Estimated by a model fitted to DFT

* cubic K2Se(110)/tetragonal BiOF(001) junction: ML-predicted r2SCAN+rVV10 ideal work of separation 0.45 J/m^2